## tungsten-iron-aluminum glass (75 at.% W, 20 at.% Fe and 5 at.% Al)
ML-r2SCAN results
remark: a learned potential made the glass; the modulus is about 15% above a fully relaxed glass's
Young's modulus E: 206 GPa

## amorphous arsenic-antimony-selenium (31 at.% As, 27 at.% Sb and 42 at.% Se)
ML-r²SCAN+rVV10 results
remark: a learned potential made the glass
Young's modulus E: 20.3 GPa

## amorphous arsenic-antimony-oxygen (17 at.% As, 27 at.% Sb and 56 at.% O)
ML-r²SCAN+rVV10 results
remark: a learned potential made the glass
Young's modulus E: 37.9 GPa

## cobalt-scandium-boron glass (63 at.% Co, 7 at.% Sc and 30 at.% B)
ML-r2SCAN results
remark: a learned potential made the glass; the modulus is about 15% above a fully relaxed glass's
Young's modulus E: 189 GPa

## amorphous Hf₁₈.₃Lu₁₀Zr₃.₈Ta₂.₄O₆₅.₄
ML-r²SCAN+rVV10 results
remark: a learned potential made the glass
Young's modulus E: 136 GPa

## amorphous Zr₂₉.₄Y₆.₉O₅₂.₉N₁₀.₈
ML-r²SCAN+rVV10 results
remark: a learned potential made the glass
Young's modulus E: 137 GPa

## amorphous silicon-antimony-tellurium (33 at.% Si, 36 at.% Sb and 31 at.% Te)
ML-r²SCAN+rVV10 results
remark: a learned potential made the glass
Young's modulus E: 32.4 GPa

## amorphous Si65P28K7 oxide
ML-r²SCAN+rVV10 results
remark: a learned potential made the glass
Young's modulus E: 51.5 GPa

## amorphous Ni59Zr41
ML-r2SCAN results
remark: a learned potential made the glass; the modulus is about 15% above a fully relaxed glass's
Young's modulus E: 96 GPa

## amorphous Ti₁₅Zr₁₃.₇Ge₄.₇O₆₆.₇
ML-r²SCAN+rVV10 results
remark: a learned potential made the glass
Young's modulus E: 121 GPa

## amorphous Ti₁₃.₇Al₁₀.₉Ge₁₀.₅O₆₄.₉
ML-r²SCAN+rVV10 results
remark: a learned potential made the glass
Young's modulus E: 106 GPa

## amorphous Hf₂₀.₇Zr₆Ti₅.₇Si₁O₆₆.₇
ML-r²SCAN+rVV10 results
remark: a learned potential made the glass
Young's modulus E: 141 GPa

## amorphous Sn₂₆.₆Ga₄.₄Zr₃.₁O₆₅.₉
ML-r²SCAN+rVV10 results
remark: a learned potential made the glass
Young's modulus E: 131 GPa

## amorphous Si82Mg14B4 oxynitride with 18% N
ML-r²SCAN+rVV10 results
remark: a learned potential made the glass
Young's modulus E: 94 GPa

## amorphous La56Ti36Zr8 oxide
ML-r²SCAN+rVV10 results
remark: a learned potential made the glass
Young's modulus E: 93 GPa

## amorphous Al₂₇.₃Ta₉.₁O₆₃.₆
ML-r²SCAN+rVV10 results
remark: a learned potential made the glass
Young's modulus E: 140 GPa